These calculated values have been blurred a little, so none is exact.

The approximate r²SCAN prediction for the segregation energy per defect of the Cu Σ5(210) grain boundary with C at both interstitial site 1 and the loose substitutional site plus a vacancy at the tight site is about -1.4 eV.
When a Ga–vacancy defect pair (Ga_Cd–V_Te) in cadmium telluride CdTe is treated with approximate HSE, the binding energy (positive if they attract) (between neutral defects) is 0.73 eV.
Modelling an interstitial oxygen impurity at the film-substrate interface of Si0.5Ge0.5 on Si(111) (sheet concentration of 1.95×10¹⁴ atoms/cm²) (remark: the alloy is an ordered stand-in) with approximate r²SCAN, one finds that the segregation energy (from the interior of Si0.5Ge0.5) is 0.04 eV.
[approximate HSE] The metastable transition level below conduction band (-1/-2) for a Be–vacancy defect pair (Be_Ga–V_Sb) in gallium antimonide GaSb (remark: the host may rearrange around Be_Ga–v_Sb(-2)) is about 1.03 eV.
Within approximate r²SCAN, the activation energy of diffusion for W-vacancy-assisted migration of W-site Si in W comes to about 5.2 eV.
For the H interstitial at the interface between the Ge layer and the underlying Si0.25Ge0.75(001) (sheet concentration of 1.59×10¹⁴ atoms/cm²) (remark: the alloy is an ordered stand-in), the segregation energy (from the interior of Si0.25Ge0.75) expected from approximate r²SCAN is about 0.08 eV.
Method: approximate HSE06+SOC; property: electron barrier from the first layer into the second; structure: an AlSb/AlxGa1−xSb (x = 0.8125) heterostructure on InAs0.875Sb0.125(001); value: 0.01 eV.
For interstitial O in monoclinic ZrO2 (P21/c), the metastable transition level above valence band (+1/0) expected from approximate PBE0 is 1.98 eV.
Approximate PBE0 predicts the binding energy (positive if they attract) (O_N(+1) + v_N(0) → O_N–v_N(+1)) for an O–vacancy defect pair (O_N–V_N) in hexagonal BN (remark: O_N–v_N(+1) has rearranged away from the named sites; O_N–v_N can rearrange into a lower defect) to be 0.04 eV.
